* Nb₃N₅ in Cmcm, No. 63, H interstitial defect: ML-r2SCAN with HSE06 band edges (remark: further charges may be stable) transition level ε(1+/0) measured from the VBM 2.03 eV
* PdNbLi₇O₈ in R3, No. 146: ML-r²SCAN (remark: without LO-TO splitting) ω_max(Γ) 715 cm⁻¹
* PdGa₅/AlAs (110): ML-r²SCAN interfacial energy 0.62 J/m²
* CaSn3Te4 in R3m, Ca on Te's site: ML-r2SCAN+rVV10 with HSE06 band edges (remark: further charges may be stable) transition level ε(1+/0) measured from the VBM 0.30 eV
* ReWSi₄ in Cmmm, No. 65: ML-r²SCAN Drude plasma frequency 3.23 eV
* HfO₂/GaSb insulator-semiconductor interface: ML-r2SCAN with hybrid band edges (remark: a learned potential made the glass; this method failed a lab check) conduction band discontinuity (HfO₂ relative to GaSb) 2.31 eV
* amorphous SiO2/HfO2 with an oxide layer of 50% In and 50% W: ML-r²SCAN (remark: a learned potential made the glass; this method failed a lab check; the HfO2 is largely crystalline) gate threshold voltage shift -0.205 V
* amorphous SiO2/HfO2 with an oxide layer of 75% La and 25% Li: ML-r²SCAN (remark: a learned potential made the glass; this method failed a lab check; the HfO2 is largely crystalline) gate threshold voltage shift -0.745 V
* Rh63Sb in Fdd2: ML-r²SCAN compression modulus 282 GPa
* Pd6PH2 in Pmma: ML-r²SCAN compression modulus 176 GPa
* CdZn₂Mn₃Mg₄Se₆O₄ in I4mm, No. 107: ML-r²SCAN electronic dielectric permittivity εel (r2SCAN meta-GGA) 6.10
* cubic antiperovskite Na₃OCl (100) on top of SiO₂ (001) (I4̄2d), fit 2: ML-r2SCAN+rVV10 with HSE06 band edges ΔEv (Na₃OCl relative to SiO₂) 3.54 eV
* BiTl₂Cs₆Se₃S₄ in P31m, No. 157: ML-r2SCAN+rVV10 ΔHf -1.03 eV/atom
* nickel sulphide (NiS) in Fm3̄m, No. 225, (1 1 1) surface plane, from the bulk band edges: ML-r2SCAN+rVV10 VBM depth below vacuum 5.85 eV
* SrCaSi in P4/nmm: ML-rev-vdW-DF2 ΔHf -0.45 eV/atom
* ordered Sc₀.₂₅Al₀.₇₅N in Pm, No. 6, O substitutional on N: ML-HSE06 (remark: further charges may be stable) transition level ε(1+/0) measured from the VBM 4.17 eV